| Formula | Symmetry | Case | Theory | Remark | Result |
|---|---|---|---|---|---|
| Zr4B3N | Cmcm | - | ML-DFT (r2SCAN) | - | shear modulus μ 145 GPa |
| Co6Ni2B | P4/mmm, #123 | - | ML-DFT (r2SCAN) | - | ω_p 4.4 eV |
| YZr2N3 | P63mc | (10-10) surface | ML-DFT (r2SCAN) | - | workfunction 2.7 eV |
| CoF2·2H2O | P-1 | at 300 K | ML-r2SCAN+U | - | isotopically pure lattice thermal conductivity 3.0 W/(m K) |
| KZnN | P63/mmc | - | ML-DFT (r2SCAN) | without LO-TO splitting | ω_max(Γ) 571 1/cm |
| RbSn2(AsO4)3 | R-3c, #167 | - | ML-DFT (r2SCAN) | - | effective mass of a hole (m*_h) 4 m_e |
| Cs3PrMg9Zn3P14 | Pc, #7 | - | ML-HSE06 with spin-orbit coupling where it matters, averaged at 300 K | - | average effective mass of holes with the HSE06 hybrid functional 0.8 m_e |
| Ba2Sr6Mg3Al9Ga4 | Cm | - | ML-DFT (r2SCAN) | - | ω_p 2.2 eV |
| Hf4CN3 | P63mc | - | ML-DFT (r2SCAN) | - | shear modulus μ 179 GPa |
| LiGa2Se3 | P21 | (10-1) surface | ML-DFT (r2SCAN) | - | VBM depth below vacuum 5.7 eV |
| Mg2PN3 (100) covered by Au (100) | - | - | ML-r2SCAN+rVV10 with HSE06 band edges | this method failed a lab check | E_c − E_F at the interface 3.9 eV |
| Pd5InP | P4/mmm | (100) surface | ML-RPBE | - | adsorption energy of atomic hydrogen at the GGA-RPBE level -0.2 eV |
| Cr on AlN (0001) | - | - | ML-r2SCAN with HSE06 band edges | this method failed a lab check | E_c − E_F at the interface 2.9 eV |
| Hg0.6875Cd0.3125Te/Hg0.25Cd0.75Te on CdTe(001) | - | - | ML-HSE06+SOC | this method failed a lab check | CBO (Hg0.25Cd0.75Te relative to Hg0.6875Cd0.3125Te) 0.5 eV |
| K2RuONCl5(2 1 0) surface | Pnma, #62 | - | ML-DFT (r2SCAN) | - | VBM depth below vacuum 6.2 eV |
| Tm2Hg(1 0 1) surface | Pnma, #62 | - | ML-r2SCAN+rVV10 | - | workfunction 3.5 eV |
| a-Hf0.82Nb0.13La0.05O2.04 | - | - | ML-r2SCAN with HSE06's shift | a learned potential made the glass; this method failed a lab check | estimated Tauc optical gap 4.5 eV |
| K3SbS3 | P2_13, #198 | T/K = 300 | ML-r2SCAN+rVV10 | - | isotopically pure lattice thermal conductivity 0.5 W/(m K) |
| Ca4Ir3O10 | Cmce | - | ML-DFT (r2SCAN) | - | shear modulus μ 58 GPa |
| AgSnO(AsO4) | C2/c, #15 | Mo replacing As (Mo_As) | ML-r2SCAN with HSE06 band edges | further charges may be stable | transition level ε(+/0) measured from the VBM 2.1 eV |
| Al7GaPd2Pt8(4 1 1) surface | I4/mmm, #139 | - | ML-DFT (r2SCAN) | - | workfunction 4.8 eV |
| YFeO3 (001) covered by Ru (0001) | - | - | ML-r2SCAN+rVV10 with HSE06 band edges | this method failed a lab check | E_c − E_F at the interface 1.2 eV |
| Zn0.75Mg0.25Se/In0.5Al0.5P on Si0.25Ge0.75(001) | - | - | ML-HSE06+SOC | this method failed a lab check | VBO (Zn0.75Mg0.25Se relative to In0.5Al0.5P) -0.3 eV |
| MgTe2O5 | Pbcn, #60 | Li replacing Mg (Li_Mg) | ML-r2SCAN with HSE06 band edges | further charges may be stable | transition level ε(0/-) measured from the VBM 0.2 eV |